Rough figures, taken from calculations and perturbed at random

approximate r²SCAN gives diffusion of interstitial lanthanum in bulk 2H-WSe2 (P6_3/mmc, no. 194) (charge state +3) (remark: r2SCAN's barrier changed by -0.38 eV from the smaller supercell to the larger, so it may not be converged in the cell's size) a migration barrier in the (0 0 1) plane of 1.61 eV. approximate r²SCAN gives diffusion of interstitial manganese in zircon-type ZrSiO4 (I4_1/amd, no. 141) (charge state +3, unpaired electrons: 4) a migration energy (E_m) parallel to [0 0 1] of 0.69 eV. approximate r²SCAN gives diffusion of interstitial phosphorus in zircon-type HfSiO4 (I4_1/amd, no. 141) (charge state -1) a migration energy (E_m) parallel to [0 0 1] of 1.39 eV. approximate r²SCAN predicts that diffusion of interstitial helium in bulk 2H-MoS2 (P6_3/mmc, no. 194) (charge state 0) has a migration barrier in the (0 0 1) plane of 0.76 eV. approximate r²SCAN predicts that the boron–vacancy pair moving on the gallium sublattice in GaSb (charge state -3) has a migration barrier for 3D diffusion of 2.75 eV. approximate HSE gives Pt migration by the interstitial mechanism in ZnO (P63mc) (wurtzite, charge 0) a migration barrier in the (0 0 1) plane of 1.53 eV. approximate r²SCAN predicts that S migration by the vacancy mechanism in Ga2O3 (C2/m) (β-phase, on O's site, paired with a vacancy of O, charge +2) has a migration energy (E_m) parallel to [0 1 0] of 1.53 eV. approximate r²SCAN predicts that N migration by the interstitial mechanism in Cu2O (Pn-3m) (cuprite, charge +1, unpaired electrons: 2) has a migration barrier for 3D diffusion of 1.06 eV. approximate HSE gives diffusion of interstitial palladium in wurtzite BeO (P6_3mc, no. 186) (charge state 0) a migration barrier in the (0 0 1) plane of 0.57 eV. approximate r²SCAN predicts that Fe migration by the interstitial mechanism in Si3N4 (P63/m) (β-phase, charge +1, unpaired electrons: 3) has a migration energy (E_m) parallel to [0 0 1] of 0.76 eV. approximate r²SCAN predicts that Ru migration by the interstitial mechanism in GaN (P63mc) (wurtzite, charge +2) (remark: At the highest saddle the closed shell isn't the lowest electronic state; If the spin changes on the way, to 2 unpaired electrons, the barrier in r2SCAN could be as low as 2.25 eV; If the spin changes on the way, to 2 unpaired electrons, the barrier in HSE06 could be as low as 2.46 eV) has a migration barrier in the (0 0 1) plane of 2.95 eV. approximate r²SCAN predicts that Mg migration by the interstitial mechanism in La2O3 (P-3m1) (hexagonal, charge +2) (remark: The lowest form's or the saddle's largest moves, in the smaller cell and then in HSE06, add up to over 0.8 Å, so HSE06's value is less sure) has a migration barrier in the (0 0 1) plane of 0.76 eV. approximate r²SCAN predicts that diffusion of interstitial zinc in Si (charge state +2) has a migration barrier for 3D diffusion of 0.54 eV. approximate r²SCAN gives Ta migration by the interstitial mechanism in ZnS (F-43m) (zinc-blende, charge +2, unpaired electrons: 3) (remark: If the spin changes on the way, to 1 unpaired electrons, the barrier in r2SCAN could be as low as 1.21 eV; If the spin changes on the way, to 1 unpaired electrons, the barrier in HSE06 could be as low as 1.48 eV) a migration barrier for 3D diffusion of 1.27 eV. approximate HSE predicts that diffusion of interstitial zirconium in ordered zinc-blende InGaAs2 (P-4m2, no. 115) (charge state +2) has a migration barrier in the (0 0 1) plane of 0.71 eV. approximate HSE gives the scandium–vacancy pair moving on the gallium sublattice in GaAs (charge state -3) a migration barrier for 3D diffusion of 2.02 eV.